Output of a DFT surrogate for materials that may not exist:

KSrBiTeO6 [P-1] | ML-r²SCAN | ion-clamped dielectric constant: 4.60
Cs2PdS2 [Immm] | ML-HSE06, on the structure from r2SCAN+rVV10 | high-frequency dielectric constant (HSE06): 5.01
Mg3ZnS4 [P-43m] | ML-r²SCAN | ion-clamped dielectric constant: 4.12
HfSnO4 [Pmc21] | ML-HSE06, on the structure from r2SCAN+U | ion-clamped dielectric constant: 3.97